Values estimated by a neural network for materials that may not exist

orthorhombic As1 Ba1 P1 Zr1 [I2$_{1}$2$_{1}$2$_{1}$] | ML-r²SCAN and r²SCAN+rVV10 | frequency of the highest polar LO mode: 360 cm^-1
monoclinic Gd1 O4 Ti2 [C2/c] | ML-r²SCAN and HSE06 | frequency of the highest polar LO mode: 681 cm^-1